Output of a DFT surrogate for materials that may not exist (not first-principles results)

Task: estimate the ML-r2SCAN+U result for CaY2PN4F (110) (I4/mcm, tetragonal) (from the bulk band edges).
Answer: ionization potential 3.9 eV

Task: estimate the ML-DFT-HSE06 result for SrBeSe2 (101) (Pnma, orthorhombic) (from the bulk band edges).
Answer: ionization potential 5.5 eV

Task: estimate the ML-DFT-HSE06 result for Ho2MgTiO6 (100) (P2_1/c, monoclinic) (from the bulk band edges) (remark: 4f levels left out).
Answer: ionization potential 7.4 eV

Task: estimate the ML-DFT-HSE06 result for a (0001)-oriented surface of Y2O2(ZrN2) (P6_3/mmc, hexagonal) (from the bulk band edges).
Answer: ionization potential 5.6 eV

Q: What does ML-r2SCAN+U give for TlNiO3 (100) (P2_1/c, monoclinic) (from the bulk band edges)?
A: The ionization potential is 6.0 eV.

Task: estimate the ML-r2SCAN+rVV10 result for Ba3ThSe7 (100) (Imm2, orthorhombic) (from the bulk band edges).
Answer: ionization potential 4.7 eV

Q: What does ML-DFT-HSE06 give for BeAl2Ta2O9 (01-15) (R-3c, rhombohedral) (from the bulk band edges)?
A: The ionization potential is 8.9 eV.

Q: What does ML-DFT-HSE06 give for Zr3Pd4Bi2Ge2 (100) (I-42m, tetragonal) (from the bulk band edges)?
A: The ionization potential is 4.3 eV.